{"formula": "MgPd3O7", "sg": "R-3", "xc": "ML-DFT (r2SCAN)", "remark": "without LO-TO splitting", "highest optical phonon frequency at Γ [cm⁻¹]": 623}